ML-r2SCAN meta-GGA gives Ta7Ti7V5C18 (P4/mmm) a ħω_p of 3.3 eV.
ML-r2SCAN+rVV10 gives TaSnS₂ (P3m1, No. 156) a ħω_p of 4.8 eV.
ML-r2SCAN meta-GGA predicts that CaZnSb₂ (Pnma, No. 62) has a ħω_p of 1.1 eV.
ML-r2SCAN meta-GGA gives Zn₂TiIn₄ (I4/mmm, No. 139) a ħω_p of 4.6 eV.
ML-r2SCAN meta-GGA predicts that Gd₇Rh₃ (P6₃mc, No. 186) has a ħω_p of 1.7 eV.
ML-r2SCAN meta-GGA gives Hf₃Mg₅Sc₂Ga₅Ir₂Pd₃ (Pmm2, No. 25) a ħω_p of 3.1 eV.
ML-r2SCAN meta-GGA predicts that Ho₅Ga₃ (P6₃/mcm, No. 193) has a ħω_p of 1.8 eV.
ML-r2SCAN meta-GGA predicts that Sr5Pd2Cu2 (Cmce) has a ħω_p of 2.3 eV.
ML-r2SCAN meta-GGA gives Th₃Zr₁₂Mn₆Ge₁₆ (Imm2, No. 44) a ħω_p of 1.5 eV.
ML-r2SCAN meta-GGA predicts that Sr₃Ga₄Si₂ (C2/m, No. 12) has a ħω_p of 2.9 eV.
ML-r2SCAN meta-GGA gives Hf₃RhIrAuZn₃ (P-6, No. 174) a ħω_p of 3.5 eV.
ML-r2SCAN meta-GGA predicts that Os4VMo5 (P4/mmm) has a ħω_p of 6.6 eV.